{"formula": "Ti2SnGa", "sg": "P4/mmm", "xc": "ML-r2SCAN", "ε_2^inter(5 eV)": 14.2}